The numbers that follow are not calculations or measurements: all are machine-learned estimates of what the specified method would give. Some random noise has been added.

Turning to monolayer MoS2 in which the Mo monovacancy has captured a single Ni adatom, the surrogate HSE06 pair stabilization energy (energy saved by combining two neutral defects into a neutral complex) amounts to about 4.5 eV.
The value we adopt for the surrogate r2SCAN relaxed work of separation (impurity left on the energetically preferred surface) of Sn(100) on W-ended W2B(001) (CuAl2 structure) with 13.5 atoms of H per square nanometre trapped beneath the film (remark: not checked against measurements) is 0.6 J/m2.
Property: pairing energy (isolated neutral defects minus neutral pair, positive if bound); system: the F_i defect adjacent to a single Pd atom replacing Si in Si (Fd-3m); surrogate HSE06 value: 1.22 eV.
The surrogate r2SCAN interfacial segregation energy for a substitutional Ga atom at the interface that Si(001) forms with amorphous In0.9P0.1O1.6 (remark: an idealized interface; a learned potential made the glass) is about 0.4 eV.
We report the surrogate HSE06 pairing energy (isolated neutral defects minus neutral pair, positive if bound) for interstitial Pd and an extra Pd atom between lattice sites on neighbouring sites in Si (Fd-3m) as 1.07 eV.
According to surrogate HSE06, the interstitial trapping energy for B at an interstitial site bound to the dopant-decorated vacancy Ga3V in Ge (remark: all defects neutral) equals about 5.16 eV.
Note on the Nb interstitial attached to a dopant-vacancy complex of composition Sb4V in silicon (remark: all defects neutral): incremental interstitial binding energy with surrogate HSE06 is 1.4 eV.
The surrogate r2SCAN result for the segregation energy (minimum dopant energy over interface sites minus its energy within the semiconductor) of the Au/Ge(001) heterointerface hosting an extra Ru atom between lattice sites (remark: an idealized interface) is -1.3 eV.
Within surrogate r2SCAN, the dopant segregation energy (best interface site relative to the semiconductor interior, negative if the interface is preferred) for one H atom in an interstitial position at the PdGe/Ge(001) interface (remark: an idealized interface) comes to -1.1 eV.
